Machine-learning estimates, not calculations

Task: estimate the ML-r2SCAN+rVV10 result for CsPbF<sub>3</sub> (100) (Pm-3m) with a Pd<sub>4</sub>Se (001) (P-42<sub>1</sub>c) overlayer (remark: this method failed a lab check: work of separation).
Answer: work of separation 0.9 J/m²

Task: estimate the ML-r2SCAN+rVV10 result for NdRhO<sub>3</sub> (011) (Pnma) with a Pt (111) (Fm-3m) overlayer (remark: this method failed a lab check: work of separation).
Answer: work of separation 2.4 J/m²

Q: What does ML-r2SCAN+rVV10 give for Pd<sub>2</sub>Si (0001) (P-62m) with a PdTe (0001) (P6<sub>3</sub>/mmc) overlayer?
A: The work of separation is 2.3 J/m².

Q: What does ML-r2SCAN+rVV10 give for CaGeN<sub>2</sub> (001) (I-42d) with a Pt (100) (Fm-3m) overlayer (remark: this method failed a lab check: work of separation)?
A: The work of separation is 3.2 J/m².

Task: estimate the ML-r2SCAN+rVV10 result for Pnma NiSi(111) on Fm-3m Al(111).
Answer: work of separation 3.1 J/m²

Q: What does ML-r2SCAN+rVV10 give for ThN (100) (Fm-3m) with a WN (0001) (P-6m2) overlayer?
A: The work of separation is 4.8 J/m².

Q: What does ML-r2SCAN+rVV10 give for ZrCl<sub>2</sub> (0001) (R3m) with a La (0001) (P6<sub>3</sub>/mmc) overlayer (remark: this method failed a lab check: work of separation)?
A: The work of separation is 0.4 J/m².

Q: What does ML-r2SCAN+rVV10 give for ThIr<sub>5</sub> (0001) (P6/mmm) with an Al (111) (Fm-3m) overlayer?
A: The work of separation is 5.5 J/m².

Q: What does ML-r2SCAN+rVV10 give for Fm-3m TaN(100) on I4/mmm La2O2Te(103) (remark: this method failed a lab check: work of separation)?
A: The work of separation is 1.3 J/m².

Q: What does ML-r2SCAN+rVV10 give for Pmmn Cu3Ge(100) on P63/mmc La(0001)?
A: The work of separation is 2.5 J/m².

Q: What does ML-r2SCAN+rVV10 give for As (0001) (R-3m) with a CuAu (001) (P4/mmm) overlayer?
A: The work of separation is 1.7 J/m².

Q: What does ML-r2SCAN+rVV10 give for ZnSe<sub>2</sub> (110) (Pa-3) with a Nb (110) (Im-3m) overlayer (remark: this method failed a lab check: work of separation)?
A: The work of separation is 3.2 J/m².